At the ML-DFT (r2SCAN) level, the cubic ErH2(110) surface [#225] shows a half the trace of the surface stress tensor (tensile positive) of 0.75 N/m.